Estimates only: a machine-learned model predicted what each named method would give, and no value below is a calculation or measurement. Some random noise has been added.

The predicted relaxed adhesion energy (work per area to split the interface, minimized over which surface keeps the impurity) for W(110) deposited over a sheet density of 9.2e14 S atoms per cm² on baddeleyite-structured HfO2(-111) (remark: this method failed a lab check: a work of adhesion's change between two substrates), using ML-estimated r²SCAN+rVV10, is about 0.5 J m⁻².
The ML-estimated DFT-HSE06 number for the interstitial-to-cluster binding energy of the complex formed when one vanadium atom in an interstitial position joins a complex of one vacancy and one Te on adjoining lattice sites in silicon (remark: all defects neutral) is 2.9 eV.
The ML-estimated DFT-HSE06 functional places the pair binding energy (energy cost of separating the pair) for neutral pair from neutral constituents for a defect pair of the W interstitial and vanadium at the Ga position in GaAs (gallium arsenide) at 1.6 eV.
In the ML-estimated r²SCAN+rVV10 description of the Al3Sc(111)/α-cristobalite-structured SiO2(001) interface with 1.3e15 atoms/cm² of F (remark: this method failed a lab check: a work of adhesion's change between two substrates), the interfacial work of separation is 1.6 J m⁻².
The short answer is that the ML-estimated DFT-r2SCAN best-site segregation energy for S at a site normally held by Si placed at the Rh2Si-on-Si(110) interface (remark: an idealized interface) is -2.0 eV.
Using ML-estimated DFT-HSE06, we find that the interstitial trapping energy (energy before capture minus energy after, neutral charge states throughout) for the defect in diamond cubic Si (Fd-3m) made by adding interstitial Co to a cluster of two Ga substituted next to a vacancy is 2.8 eV.
The value we adopt for the ML-estimated DFT-HSE06 association energy (positive means attraction) for neutral pair from neutral constituents of the Zn-C pair (Zn_i–C_Si) in zinc-blende SiGe (atomically ordered alloy) is 1.2 eV.
Result for In occupying one Si site where Au meets SiGe(100) (remark: an idealized interface), ML-estimated DFT-r2SCAN level, segregation energy per atom (most stable interface position minus a position inside the semiconductor): -0.89 eV.
With ML-estimated DFT-HSE06, the binding energy (positive means attraction) for neutral defects for a Pd–vacancy defect pair (Pd_{Y}–V_{O}) in cubic yttrium sesquioxide (Ia3̄, no. 206) is 2.8 eV.
With the ML-estimated DFT-r2SCAN functional, the best-site segregation energy (interface minus semiconductor interior) for substitutional Ga on the Si site located at the Si(100)/HfSn boundary (remark: an idealized interface) works out to about -0.9 eV.
